Estimated by a model fitted to DFT

We ran estimated HSE06 on a La–vacancy defect pair (LaHf–VHf) in polar orthorhombic HfO2 [Pca21] and found that its complex binding energy (positive if bound) for Fermi energy at mid-gap is -0.13 eV.
When a Ge–Co defect pair (Ge_Sn–Co_i) in alpha-SnO [P4/nmm] is calculated with surrogate HSE06, the complex binding energy (positive if bound) for Ge_Sn (q = 0) + Co_i (q = +2) -> (Ge_Sn–Co_i) (q = +2) is 0.16 eV.
We ran ML-predicted HSE06 on an As–Y defect pair (AsZr–YZr) in HfZrO4 [Pc] (atomically ordered alloy) (remark: shallow levels aren't counted) and found that its E(0/-2) - E_VBM is 3.61 eV.
When C on Al's site next to Fe on Al's site in alpha-Al2O3 [R-3c] is calculated with ML-predicted HSE06, the complex binding energy (positive if bound) for neutral pair from neutral constituents is 1.79 eV.
When Li on Si's site next to N on O's site in alpha-quartz SiO2 [P3221] is calculated with estimated HSE06, the complex binding energy (positive if bound) for Li_Si (q = 0) + N_O (q = 0) -> (Li_Si–N_O) (q = 0) is 3.64 eV.
When a Be–Mg defect pair (BeZn–MgZn) in zinc-blende ZnS is calculated with ML-HSE06, the complex binding energy (positive if bound) for Be_Zn (q = +1) + Mg_Zn (q = 0) -> (Be_Zn–Mg_Zn) (q = +1) is 0.09 eV.
We ran ML-estimated r2SCAN on Mo interstitial migration in zircon-type HfSiO4 (neutral) and found that its migration barrier is 0.86 eV.
When a Te-vacancy complex (TeGe–VGe) in diamond-cubic Ge is calculated with surrogate HSE06 (remark: shallow levels aren't counted), the E(+1/0) - E_VBM is 0.02 eV.